cubic GeTe(110) covered by Ta2C(01-11) by ML-r2SCAN+rVV10 with HSE06 band edges (remark: this method failed a lab check) => Schottky barrier Φn 0.27 eV
CrSBr(001) covered by Pd(111) by ML-r2SCAN+rVV10 with HSE06 band edges (remark: this method failed a lab check) => Schottky barrier Φn 0.37 eV
PbSe(110) covered by Be(0001) by ML-r2SCAN+rVV10 with HSE06 band edges (remark: this method failed a lab check) => Schottky barrier Φn -0.23 eV
AlGaN2(010) [wurtzite (10-10)] covered by TiIr3(100) by ML-r2SCAN+rVV10 with HSE06 band edges (remark: this method failed a lab check) => Schottky barrier Φn 2.12 eV